Compound  Space group  Case  Functional  Remark  Result
CuPd (110)/monazite-structured LaPO4 (001)  -  -  ML-r2SCAN+rVV10  this method failed a lab check  work of separation 0.84 J/m²
cubic TaN (100)/orthorhombic LaGaO3 (110) Schottky contact  -  -  ML-r2SCAN+rVV10 with HSE06 band edges  this method failed a lab check  electron barrier 1.34 eV
Be1 Ge5 Li2 N10 Sc2  P-1  -  ML-HSE06  -  predicted band gap 3.97 eV
(102) Ca1 Ge3 Pt3 Sr1 surface  Pmma  -  ML-r2SCAN  -  surface energy 0.93 J/m²
Pt1 Sn1 Zn1  F-43m  -  ML-r2SCAN  -  formation energy -0.48 eV per atom
GaAs/In0.375Ga0.625As0.8125Sb0.1875 on Hg0.4375Mg0.5625Se(001)  -  -  ML-HSE06 + SOC  this method failed a lab check  electron barrier from the first layer into the second -0.14 eV
In3 S2 Sb1 Se1  Cm  -  ML-r2SCAN and r2SCAN+rVV10  -  static dielectric constant 12.3
(011) B1 O4 Sb1 surface  P21/m  from the bulk band edges  ML-HSE06  -  ionization potential 9.27 eV